A fitted model's guesses for real and hypothetical materials (not simulated directly).

crystal	space group	case	method	remark	result
MgP2O6	C2/c	Br on O's site, in the growth that favours it most	ML-r²SCAN with HSE06 band edges	further charges may be stable	formation energy with Fermi level in mid gap 2.17 eV
RbTlGeOSe2	C2/m, #12	-	ML-r²SCAN+rVV10	-	predicted band gap 2.17 eV
GaAs0.3125Sb0.6875/In0.25Al0.6875Ga0.0625As on a (110) In0.875Ga0.125P substrate	-	-	ML-HSE06+SOC	this method failed a lab check	electron barrier from the first layer into the second 0.11 eV
lanthanum scandate (LaScO3)	P63cm, #185	migration of the La vacancy, ion charge: 3, path: the easiest	ML-r²SCAN on a learned potential's paths	-	migration barrier 2.50 eV
Li2CeN2 (lithium cerium nitride)	P-3m1, #164	(0001)-oriented surface	ML-LDA	-	surface energy 0.69 J/m2
CaZr2Y2N6 (calcium zirconium yttrium nitride)	C2, #5	-	ML-r²SCAN	-	predicted band gap 0.85 eV
BaP10 (barium phosphide)	Cmc21, #36	point defect Ge_P	ML-r²SCAN with HSE06 band edges	further charges may be stable	transition level above valence band (0/-1) 0.79 eV
Pb3BiNiNb3O13	Pc, #7	point defect Mo_Nb	ML-HSE06	further charges may be stable	transition level above valence band (+1/0) 2.08 eV
Ba2ScAsO6	R-3m, #166	-	ML-HSE06	-	predicted band gap 4.97 eV
Ni2CsH3 (nickel cesium hydride)	I4/mmm, #139	-	ML-r²SCAN	-	bulk modulus 41.5 GPa
Co-Ni-Sn compound Co2NiSn3	Cmmm, #65	-	ML-r²SCAN	-	bulk modulus 116 GPa
N2O2F6	C2, #5	-	ML-HSE06	-	predicted band gap 7.64 eV
C22H28Cl6O9	R3m, #160	-	ML-r²SCAN+rVV10	-	hole mass 17.0 m_e
beryllium bromide (BeBr2)	P213, #198	-	ML-PBE0	without LO-TO splitting	highest zone-center phonon 606 cm-1
SrBiO(BO3)	Pnma, #62	point defect V_B (q = 0), B-rich	ML-r²SCAN	-	formation energy 9.08 eV
Ru3Ti gate on amorphous HfO2, with 4.5 interfacial O atoms per nm²	-	-	ML-r²SCAN	a learned potential made the glass; this method failed a lab check	effective work function 4.52 eV